Task: estimate the ML-r²SCAN+rVV10 result for glassy W₁₆.₇Te₁₁.₁O₇₂.₂ (remark: a learned potential made the glass).
Answer: formation energy -1.85 eV atom⁻¹